crystal, functional, remark, E_form [eV per atom]
amorphous Te0.61Ta0.39O2.2, ML-r2SCAN+rVV10, a learned potential made the glass, -1.91
amorphous Hf0.34La0.27Zr0.23Al0.16O1.78, ML-r2SCAN+rVV10, a learned potential made the glass, -3.67
amorphous La0.38Al0.36Mg0.18Hf0.08O1.45, ML-r2SCAN+rVV10, a learned potential made the glass, -3.44
amorphous Sb45In16Ge4Se35, ML-r2SCAN+rVV10, a learned potential made the glass, -0.16
amorphous Zr27Sn8Se65, ML-r2SCAN+rVV10, a learned potential made the glass, -1.06
amorphous Ti0.47Hf0.4Al0.13O1.94, ML-r2SCAN+rVV10, a learned potential made the glass, -3.47
amorphous Zn40S49Se11, ML-r2SCAN+rVV10, a learned potential made the glass, -0.68
amorphous Ti80Al13La7 oxynitride with 28% N, ML-r2SCAN+rVV10, a learned potential made the glass, -2.82